Properties predicted by machine learning for known or invented materials (not simulated directly):

With ML-r²SCAN shifted to the HSE06 gap, we obtain for BaCu2O4 [P-1] a direct absorption at 589 nm of 0.0 per μm.

With ML-r²SCAN shifted to the HSE06 gap + SOC, we obtain for Bi2InLi3S6 [P1] a direct absorption at 589 nm of 1.4 per μm.

Calculations on VUNaO6 [P21/c] with ML-r²SCAN shifted to the HSE06 gap yield a direct absorption at 589 nm of 0.0 per μm.

With ML-r²SCAN+rVV10 shifted to the HSE06 gap, we obtain for CuCs4Br3 [Cmmm] a direct absorption at 589 nm of 0.0 per μm.

Calculations on ordered BaTe0.5Se0.3S0.2 [P21] with ML-r²SCAN+rVV10 shifted to the HSE06 gap yield a direct absorption at 589 nm of 0.0 per μm.

Calculations on C10H8I4N2Sr [C2/m] with ML-r²SCAN+rVV10 shifted to the HSE06 gap yield a direct absorption at 589 nm of 0.0 per μm.

Calculations on ordered CdTe0.8Se0.2 [P-1] with ML-r²SCAN+rVV10 shifted to the HSE06 gap yield a direct absorption at 589 nm of 4.6 per μm.

Calculations on Tl3TbSe3 [P-31m] with ML-r²SCAN shifted to the HSE06 gap yield a direct absorption at 589 nm of 1.4 per μm.

With ML-r²SCAN shifted to the HSE06 gap, we obtain for SrZnCuF6 [P42nm] a direct absorption at 589 nm of 0.0 per μm.

Calculations on KPbF5 [C2/c] with ML-r²SCAN shifted to the HSE06 gap yield a direct absorption at 589 nm of 0.0 per μm.

Calculations on Nb2LaFr3O8 [P-3m1] with ML-r²SCAN shifted to the HSE06 gap yield a direct absorption at 589 nm of 0.0 per μm.

With ML-r²SCAN+U shifted to the HSE06 gap, we obtain for Ni5Sc3O12 [Ia-3d] a direct absorption at 589 nm of 7.5 per μm.

Calculations on CdSe [P63/m] with ML-r²SCAN+rVV10 shifted to the HSE06 gap yield a direct absorption at 589 nm of 3.5 per μm.

With ML-r²SCAN+rVV10 shifted to the HSE06 gap, we obtain for ordered AuBr0.75Cl0.25 [Cmm2] a direct absorption at 589 nm of 0.0 per μm.

With ML-r²SCAN+rVV10 shifted to the HSE06 gap, we obtain for CdCaS2 [Pnma] a direct absorption at 589 nm of 0.0 per μm.

With ML-r²SCAN+rVV10 shifted to the HSE06 gap, we obtain for Cs3AsTe3 [C2/m] a direct absorption at 589 nm of 2.9 per μm.